About these data: all values are estimated by a machine-learned model of the named method and are neither calculated nor measured. Some random noise has been added.

The ML-estimated HSE06 result for the neutral complex binding energy of substitutional Mo on the Ge site and the Mg-on-Ge substitution side by side in germanium is 1.2 eV.
As for Tl(0001) on Ti-ended Ti2AlN(0001) (211 MAX structure) with Mn impurities at 1.1e15 cm⁻² trapped beneath the film (remark: not checked against measurements), the work of separation (relaxed separated slabs minus the joined interface, per unit area, with the impurity on its preferred side) with ML-estimated r2SCAN comes out at 2.1 J/m2.
ML-estimated HSE06 puts the neutral-pair binding energy for the As_S substitutional defect directly beside the O adatom in monolayer MoS2 at 1.2 eV.
Checked the ML-estimated HSE06 pair binding energy (neutral charge states, negative if unbound) for interstitial O with the W_i defect as its nearest neighbour in ZnTe (F-43m) and got 3.2 eV.
What does ML-estimated HSE06 give for the pair binding energy (neutral charge states, negative if unbound) of Bi substituting for O adjacent to the Sr vacancy in SrTiO3? 5.7 eV.
